Neural-network predictions for possibly hypothetical materials (not calculations).

InGaP2–a-Sn0.7Ir0.3O1.85 interface | ML-r2SCAN with hybrid band edges (remark: a learned potential made the glass; this method failed a lab check) | electron barrier: -0.62 eV
gallium nitride–a-Tm0.8Al0.2O1.5 interface | ML-r2SCAN with hybrid band edges (remark: a learned potential made the glass; this method failed a lab check; 4f levels left out) | electron barrier: 1.61 eV
InGaSb2–a-Y0.8Al0.2O1.5 interface | ML-r2SCAN with hybrid band edges (remark: a learned potential made the glass; this method failed a lab check) | electron barrier: 2.89 eV
amorphous Al0.5Ho0.5O0.91N0.39 on GaN | ML-r2SCAN with hybrid band edges (remark: a learned potential made the glass; this method failed a lab check; 4f levels left out) | electron barrier: 1.38 eV
amorphous Ta0.7Si0.3O1.43N0.61 on InGaP2 | ML-r2SCAN with hybrid band edges (remark: a learned potential made the glass; this method failed a lab check) | electron barrier: 1.02 eV
ML tungsten disulfide–a-Zn0.9Sc0.1O1.05 interface | ML-r2SCAN with hybrid band edges (remark: a learned potential made the glass; this method failed a lab check) | electron barrier: 0.38 eV
Si3Ge–a-Ta0.6P0.4O2.5 interface | ML-r2SCAN with hybrid band edges (remark: a learned potential made the glass; this method failed a lab check) | electron barrier: 1.13 eV
amorphous Zn0.6Dy0.4O0.87N0.22 on Si3Ge | ML-r2SCAN with hybrid band edges (remark: a learned potential made the glass; this method failed a lab check; 4f levels left out) | electron barrier: 0.39 eV
gallium nitride–a-In0.7Ge0.3O1.65 interface | ML-r2SCAN with hybrid band edges (remark: a learned potential made the glass; this method failed a lab check) | electron barrier: -1.05 eV
gallium nitride–a-Mg0.7Ta0.3S1.45 interface | ML-r2SCAN with hybrid band edges (remark: a learned potential made the glass; this method failed a lab check) | electron barrier: 0.99 eV
4H-SiC–a-Si0.9Ti0.1O1.71N0.19 interface | ML-r2SCAN with hybrid band edges (remark: a learned potential made the glass; this method failed a lab check) | electron barrier: 1.84 eV
gallium arsenide–a-Ge0.5Ta0.5O1.37N0.59 interface | ML-r2SCAN with hybrid band edges (remark: a learned potential made the glass; this method failed a lab check) | electron barrier: 0.92 eV
4H-SiC–a-Ta0.7Ga0.3O1.34N0.57 interface | ML-r2SCAN with hybrid band edges (remark: a learned potential made the glass; this method failed a lab check) | electron barrier: -0.13 eV
In2AsP–a-La0.9Ca0.1O1.24N0.14 interface | ML-r2SCAN with hybrid band edges (remark: a learned potential made the glass; this method failed a lab check) | electron barrier: 2.32 eV
4H-SiC–a-Ga0.9Ca0.1O1.45 interface | ML-r2SCAN with hybrid band edges (remark: a learned potential made the glass; this method failed a lab check) | electron barrier: -0.92 eV
SiGe3–a-Al0.8Si0.2O1.6 interface | ML-r2SCAN with hybrid band edges (remark: a learned potential made the glass; this method failed a lab check) | electron barrier: 2.72 eV